## Al0.875Ga0.125As/Ge on GaAs(001)
ML-HSE06 with spin–orbit coupling results
remark: this method failed a lab check
conduction band offset ΔE_c (positive if lower in the first layer): -0.06 eV

## trigonal ordered SnSb0.5As1.5(12-32) slab in P-3m1, no. 164
ML-r2SCAN+rVV10 results
surface energy per unit area: 0.56 J m-2

## ZrAu4Zn3 in R-3m
ML-DFT-r2SCAN results
remark: without LO-TO splitting
highest optical phonon frequency at Γ: 191 cm^-1

## orthorhombic Cs5Cr3P6Pd4Se15S12 in P222, no. 16
ML-DFT-r2SCAN results
clamped-ion permittivity ε_∞ computed with the r2SCAN functional: 5.19

## orthorhombic SiGeWO7 in Pna21, no. 33
ML-DFT-r2SCAN results
ΔE_f: -2.30 eV/atom

## melt-quenched amorphous SrO–SiO2–La2O3 (53.6 mol% SrO, 43.3 mol% SiO2, 3.1 mol% La2O3)
an ML model of a learned potential results
density: 3.88 g/cc

## monolayer PtS2 on PtTe
ML-r2SCAN+rVV10 with HSE06 band edges results
remark: this method failed a lab check
n-type SBH: 0.83 eV

## orthorhombic Sr2AlSbN4(010) slab in Pmn21, no. 31
ML-DFT-r2SCAN results
VBM depth below vacuum: 2.60 eV

## monoclinic Rb3Ti9FeO15 in C2/m, no. 12
ML-r2SCAN+U results
remark: without LO-TO splitting
highest optical phonon frequency at Γ: 680 cm^-1

## largely disordered BaTi deposited on a-HfO2, with 4.5 interfacial O atoms per nm²
ML-DFT-r2SCAN results
remark: a learned potential made the glass
unrelaxed work of separation: 3.08 J m-2

## melt-quenched amorphous Al2O3–Nb2O5–SiO2 (36.4 mol% Al2O3, 28.9 mol% Nb2O5, 34.7 mol% SiO2)
ML-r2SCAN+rVV10 results
remark: a learned potential made the glass
elastic modulus (E): 90 GPa

## TiVIr4 in Pmmm
ML-DFT-r2SCAN results
ΔE_f: -0.65 eV/atom